Crystal & Symmetry & System & Theory & Result \\
\hline
Ba₁₀H₁₆O₄ & P1̄, #2 & - & ML-r2SCAN+rVV10 & ν 0.269 \\
CaMg₇Si₈O₂₄ & P1, #1 & at 300 K & ML-r2SCAN & isochoric volumetric heat capacity 2.51 MJ/(m³ K) \\
Li₃Si₃Bi₃MoO₄F₂₂ & Pnma, #62 & - & ML-r2SCAN shifted to the HSE06 gap & predicted optical absorption onset relative to Eg 0.115 eV \\
Mn₂Ni₇ & C2/m, #12 & - & ML-r2SCAN & Young's modulus of elasticity 236 GPa \\